At the ML-r2SCAN with hybrid band edges level, amorphous Si0.7Ga0.3O1.85 on Si (remark: a learned potential made the glass; this method failed a lab check) shows a conduction-band offset ΔEc (Si0.7Ga0.3O1.85 relative to Si) of 1.7 eV.
According to ML-r2SCAN with hybrid band edges, the Fe0.8Al0.2O1.1/GaN insulator-semiconductor interface (remark: a learned potential made the glass; this method failed a lab check) has a conduction-band offset ΔEc (Fe0.8Al0.2O1.1 relative to GaN) of 1.2 eV.
At the ML-r2SCAN with hybrid band edges level, the Sc0.8Nb0.2O1.7/single-layer MoS2 insulator-semiconductor interface (remark: a learned potential made the glass; this method failed a lab check) shows a conduction-band offset ΔEc (Sc0.8Nb0.2O1.7 relative to MoS2) of 2.0 eV.
According to ML-r2SCAN with hybrid band edges, amorphous Zn2Al2O5 on 4H-SiC (remark: a learned potential made the glass; this method failed a lab check) has a conduction-band offset ΔEc (Zn2Al2O5 relative to 4H-SiC) of -0.5 eV.
At the ML-r2SCAN with hybrid band edges level, amorphous AlYO3 on Si (remark: a learned potential made the glass; this method failed a lab check) shows a conduction-band offset ΔEc (AlYO3 relative to Si) of 1.7 eV.
According to ML-r2SCAN with hybrid band edges, the Al0.7Nd0.3O1.5/single-layer MoTe2 insulator-semiconductor interface (remark: a learned potential made the glass; this method failed a lab check; 4f levels left out) has a conduction-band offset ΔEc (Al0.7Nd0.3O1.5 relative to MoTe2) of 2.2 eV.
According to ML-r2SCAN with hybrid band edges, the SrLaO3/4H-SiC insulator-semiconductor interface (remark: a learned potential made the glass; this method failed a lab check) has a conduction-band offset ΔEc (SrLaO3 relative to 4H-SiC) of -0.3 eV.
According to ML-r2SCAN with hybrid band edges, the Ge0.7Zr0.3O2/GaN insulator-semiconductor interface (remark: a learned potential made the glass; this method failed a lab check) has a conduction-band offset ΔEc (Ge0.7Zr0.3O2 relative to GaN) of 1.4 eV.
According to ML-r2SCAN with hybrid band edges, the Al0.7Hf0.3O1.65/4H-SiC insulator-semiconductor interface (remark: a learned potential made the glass; this method failed a lab check) has a conduction-band offset ΔEc (Al0.7Hf0.3O1.65 relative to 4H-SiC) of 1.1 eV.
According to ML-r2SCAN with hybrid band edges, the Al0.6Si0.4O0.38N0.88/4H-SiC insulator-semiconductor interface (remark: a learned potential made the glass; this method failed a lab check) has a conduction-band offset ΔEc (Al0.6Si0.4O0.38N0.88 relative to 4H-SiC) of 1.0 eV.
At the ML-r2SCAN with hybrid band edges level, the Al0.5Dy0.5O1.09N0.27/single-layer MoTe2 insulator-semiconductor interface (remark: a learned potential made the glass; this method failed a lab check; 4f levels left out) shows a conduction-band offset ΔEc (Al0.5Dy0.5O1.09N0.27 relative to MoTe2) of 2.2 eV.
According to ML-r2SCAN with hybrid band edges, the Sc0.7Si0.3O1.65/single-layer WS2 insulator-semiconductor interface (remark: a learned potential made the glass; this method failed a lab check) has a conduction-band offset ΔEc (Sc0.7Si0.3O1.65 relative to WS2) of 2.3 eV.
At the ML-r2SCAN with hybrid band edges level, the Y0.8Sr0.2O1.4/4H-SiC insulator-semiconductor interface (remark: a learned potential made the glass; this method failed a lab check) shows a conduction-band offset ΔEc (Y0.8Sr0.2O1.4 relative to 4H-SiC) of -0.2 eV.
According to ML-r2SCAN with hybrid band edges, the Nb0.5Y0.5O1.71N0.19/4H-SiC insulator-semiconductor interface (remark: a learned potential made the glass; this method failed a lab check) has a conduction-band offset ΔEc (Nb0.5Y0.5O1.71N0.19 relative to 4H-SiC) of -0.5 eV.
At the ML-r2SCAN with hybrid band edges level, amorphous La0.6Zr0.4O1.46N0.16 on InAs (remark: a learned potential made the glass; this method failed a lab check) shows a conduction-band offset ΔEc (La0.6Zr0.4O1.46N0.16 relative to InAs) of 3.0 eV.
At the ML-r2SCAN with hybrid band edges level, the La0.7Si0.3O0.66N0.66/SiGe3 insulator-semiconductor interface (remark: a learned potential made the glass; this method failed a lab check) shows a conduction-band offset ΔEc (La0.7Si0.3O0.66N0.66 relative to SiGe3) of 1.7 eV.
According to ML-r2SCAN with hybrid band edges, the Ga0.7Nb0.3O1.8/Ge insulator-semiconductor interface (remark: a learned potential made the glass; this method failed a lab check) has a conduction-band offset ΔEc (Ga0.7Nb0.3O1.8 relative to Ge) of 1.3 eV.
According to ML-r2SCAN with hybrid band edges, the Mg0.7Si0.3O1.3/4H-SiC insulator-semiconductor interface (remark: a learned potential made the glass; this method failed a lab check) has a conduction-band offset ΔEc (Mg0.7Si0.3O1.3 relative to 4H-SiC) of 1.1 eV.
At the ML-r2SCAN with hybrid band edges level, the Ta0.8Zr0.2O2.4/GaN insulator-semiconductor interface (remark: a learned potential made the glass; this method failed a lab check) shows a conduction-band offset ΔEc (Ta0.8Zr0.2O2.4 relative to GaN) of 1.3 eV.
At the ML-r2SCAN with hybrid band edges, after melting in r2SCAN level, the HfO2/Ge insulator-semiconductor interface (remark: this method failed a lab check) shows a conduction-band offset ΔEc (HfO2 relative to Ge) of 2.7 eV.
According to ML-r2SCAN with hybrid band edges, the Ti0.9Hf0.1O2/GaN insulator-semiconductor interface (remark: a learned potential made the glass; this method failed a lab check) has a conduction-band offset ΔEc (Ti0.9Hf0.1O2 relative to GaN) of 0.7 eV.
At the ML-r2SCAN with hybrid band edges level, the TmO1.71Sn0.19/3C-SiC insulator-semiconductor interface (remark: a learned potential made the glass; this method failed a lab check; 4f levels left out) shows a conduction-band offset ΔEc (Tm1O1.71Sn0.19 relative to 3C-SiC) of 1.9 eV.
At the ML-r2SCAN with hybrid band edges level, amorphous Zr0.9Lu0.1O1.95 on monolayer MoSe2 (remark: a learned potential made the glass; this method failed a lab check) shows a conduction-band offset ΔEc (Zr0.9Lu0.1O1.95 relative to MoSe2) of 1.6 eV.